Machine-learning estimates, not calculations

| Formula | Space group | Case | Method | Result |
|---|---|---|---|---|
| wurtzite GaN | - | extra, interstitial Cu atom next to an extra, interstitial H atom | ML-estimated HSE06 | binding energy for Cu_i(+1) + H_i(-1) → Cu_i–H_i(0) 1.28 eV |
| 4H-SiC | P63mc | interstitial Li next to interstitial Na | surrogate HSE06 | equilibrium binding energy at the valence band's top -0.16 eV |
| polar orthorhombic HfO2 | - | Mg_Hf-Re_Hf pair | estimated HSE06 | fixed-charge binding energy (q = -2) 0.13 eV |
| α-quartz SiO2 | - | F on the O sublattice adjacent to S at a site normally held by O | ML-predicted HSE06 | binding energy (positive if they attract) (between neutral defects) 0.53 eV |
| monoclinic ZrO2 | P21/c | nearest-neighbor pair of interstitial F and a P_Zr substitution | surrogate HSE06 | energy released by the reaction P_Zr(+1) + F_i(0) → P_Zr–F_i(+1) 0.6 eV |
| silicon | - | Te substituting for Si next to interstitial Fe | estimated HSE06 | neutral-state association energy 0.43 eV |
| HfZrO4 | Pc | N at an O site paired with an extra, interstitial Li atom, an ordered alloy | estimated HSE06 | binding energy at E_F = the host's own trapped hole's level -0.54 eV |
| InGaZnO4 | P2/m | nearest-neighbor pair of titanium replacing a gallium atom and substitutional tellurium on the oxygen sublattice, an ordered alloy | surrogate HSE06 | binding energy with the Fermi level at mid-gap 0.05 eV |
| wurtzite AlN | P63mc | interstitial H atom and one Mo atom in place of a host Al atom side by side | ML-HSE06 | binding energy (positive if they attract) (Mo_Al(-1) + H_i(-1) → Mo_Al–H_i(-2)) 0.23 eV |
| α-Al2O3 | - | Sb on the Al sublattice and Mg occupying one Al site side by side | ML-estimated HSE06 | charge-neutral pair binding energy 4.37 eV |
| β-Ga2O3 | - | nearest-neighbour configuration of B substituting for Ga and the Al-on-Ga substitution | estimated HSE06 | energy released by the reaction Al_Ga(0) + B_Ga(0) → Al_Ga–B_Ga(0) 0.01 eV |
| bulk 2H-WSe2 | - | Ba at a W site next to a P atom occupying a Se site | ML-predicted HSE06 | binding energy for Ba_W(+1) + P_Se(-1) → Ba_W–P_Se(0) 0.94 eV |